Estimated by a model fitted to DFT

compound & space group & system & theory & remark & 0/-2 charge-state transition energy above the VBM [eV] \\
\hline
zinc-blende GaP & F-43m & interstitial F as a nearest neighbour of the Si-on-P substitution & surrogate HSE06 & shallow levels aren't counted & 1.08 \\